# Neural-network predictions for materials that may not exist

Crystal  Symmetry  Case  Method  Remark  Result
Al₂Sr₃As₄  C2/c, No. 15  -  ML-r2SCAN+rVV10  -  m_h* 0.41 m_e
GaNiY₂  P2₁/m, No. 11  -  ML-r2SCAN meta-GGA  -  intraband plasma frequency 2.87 eV
DySi₂Ru₂Ir  Cmmm, No. 65  -  ML-r2SCAN meta-GGA  -  ρ(300 K) 19.0 uOhm cm
Pt₇Ca₃  Im-3m, No. 229  (110) face  ML-r2SCAN meta-GGA  -  γ_surf 1.43 J/m2
Mo₅O₁₄F₂  P2, No. 3  -  ML-r2SCAN+rVV10  -  m_h* 3.04 m_e
P63mc ZnS(10-10) on P42/mnm SnO2(101)  -  -  ML-r2SCAN+rVV10 with HSE06 band edges  -  hole barrier from ZnS into SnO₂ 1.60 eV
Cr₂LaCsO₈  Pnna, No. 52  -  ML-r2SCAN meta-GGA  -  electron effective mass m* 5.5 m_e
tetragonal BaSrTi₂O₆(100) [perovskite (110)]/rhombohedral double perovskite Ba₂BiSbO₆(01-12) interface  -  -  ML-r2SCAN+rVV10 with HSE06 band edges  -  hole barrier from BaSrTi₂O₆ into Ba₂BiSbO₆ -1.72 eV
Ti  P63/mmc  dilute Cu solute  ML-r2SCAN meta-GGA  -  heat of solution ΔH_sol from the pure element 0.38 eV
Sr2InSnP  P21/m  Hf on Sn's site  ML-r2SCAN+rVV10 with HSE06 band edges  further charges may be stable  (0/-) CTL above the VBM 0.34 eV
CdS–In₀.₇₅Al₀.₂₅As₀.₉₃₇₅P₀.₀₆₂₅ heterointerface (substrate: In₀.₆₂₅Al₀.₃₇₅As(001))  -  -  ML-HSE06+SOC  this method failed a lab check  hole barrier from CdS into In₀.₇₅Al₀.₂₅As₀.₉₃₇₅P₀.₀₆₂₅ -1.22 eV
amorphous SiON (38.2 at.% Si, 32.8 at.% O and 29.1 at.% N)  -  -  ML-r2SCAN+rVV10  a learned potential made the glass  density 2.70 g/cm³
amorphous Si52La27Al21 oxide  -  -  ML-r2SCAN+rVV10  a learned potential made the glass  density 3.73 g/cm³
Mn₂B₂₄C  C222, No. 21  -  ML-r2SCAN meta-GGA  -  predicted bandgap 0.58 eV
PtNi₃Fe₃Mn  Pmmm, No. 47  (010) face  ML-r2SCAN meta-GGA  -  γ_surf 2.32 J/m2
HfPdBi₂Se₆  P2₁/c, No. 14  -  ML-r2SCAN+rVV10  -  K_0 38.6 GPa
Pd₃LaS₄  Pm-3n, No. 223  -  ML-r2SCAN, quasi-harmonic to first order  -  average linear CTE at 300 K (r2SCAN) 7.7 ppm/°C
amorphous tantalum lead aluminum boron oxide (Ta₀.₄₂Pb₀.₃₅Al₀.₁₈B₀.₀₅O₁.₇₄₅)  -  -  ML-r2SCAN with HSE06's shift  a learned potential made the glass; this method failed a lab check  predicted E_g (Tauc) 4.16 eV
VCr₄Te₈  C2/m, No. 12  -  ML-r2SCAN+rVV10  -  intraband plasma frequency 1.72 eV
Pt(001)/TaB(111)  -  -  ML-r2SCAN+rVV10  this method failed a lab check  separation work 5.23 J/m2
K3LiPtO4  C2/c  -  ML-HSE06 hybrid DFT  -  enthalpy of formation -1.24 eV atom⁻¹
amorphous boron aluminum magnesium silicon oxide (B₀.₇₄Al₀.₁₃Mg₀.₀₉Si₀.₀₄O₁.₄₇₅)  -  -  ML-r2SCAN meta-GGA  a learned potential made the glass  ε(0) 4.38
C₁₈H₁₆FNO  P2₁, No. 4  (102) face  ML-r2SCAN+rVV10  -  γ_surf 0.11 J/m2
Sc5Th3Ba8  R-3m  neutral Ba vacancy, Ba-rich  ML-r2SCAN meta-GGA  -  E_form 0.99 eV